Crystal  Symmetry  Case  Method  Remark  Result
Sc$_2$Sb/Si(100), with interfacial Ge  -  -  ML-r2SCAN with HSE06 band edges  this method failed a lab check  barrier height Φ$_{Bn}$ 0.13 eV
Li$_4$Fe$_2$NiGe$_7$  No. 99  -  ML-HSE06  -  estimated E$_{gap}$ 0.00 eV
Na2WIr2S6  C2/m  -  ML-r2SCAN  -  hole effective mass m$_p$* 1.61 m₀
Rh(001) on La2SiO5(−101) (X1 oxyorthosilicate structure)  -  -  ML-r2SCAN+rVV10 with HSE06 band edges  -  barrier height Φ$_{Bn}$ 3.17 eV
C$_{16}$H$_{14}$O$_2$S  No. 2  -  ML-r2SCAN  -  B$_0$ 10.4 GPa
amorphous silicon magnesium yttrium boron oxynitride (Mg/(Si+Mg+Y+B) = 0.12, Y/(Si+Mg+Y+B) = 0.09, B/(Si+Mg+Y+B) = 0.07, N/(N+O) = 0.18)  -  -  ML-r2SCAN+rVV10  a learned potential made the glass  Young modulus 95 GPa
GaLaF6  R-3  Au on F's site  ML-HSE06  further charges may be stable  charge-state transition level (+1/0) referenced to the VBM 4.17 eV
Sr2RhTiO6  C2/m, #12  -  ML-r2SCAN  -  E$_f$ -2.65 eV per atom
V$_6$Cr$_3$Mn  No. 11  -  ML-r2SCAN  -  E$_f$ -0.01 eV per atom
Cd2ZnSiTe3O  Cm  As on Si's site  ML-HSE06  further charges may be stable  charge-state transition level (+1/0) referenced to the VBM 0.72 eV
amorphous As48Se44S8  -  -  ML-r2SCAN+D3  a learned potential made the glass  formation energy per atom (ΔE$_f$) -0.01 eV per atom
La4Cu3NiPb8  P6322  (0001) surface  ML-r2SCAN+rVV10  -  WF 3.82 eV